# A fitted model's guesses for possibly hypothetical materials (not first-principles results)

CdGeAs2 in I-42d, interstitial Ni by an ML model of the study of a defect (r²SCAN, against HSE06's band edges) (remark: further charges may be stable) → E_f(defect) at EF = (EV + EC)/2 for the most favorable chemical potentials 1.7 eV
Y2HgAsC9 in P-3m1 by ML-r²SCAN → average linear thermal expansivity at T = 300 K 10 ppm/°C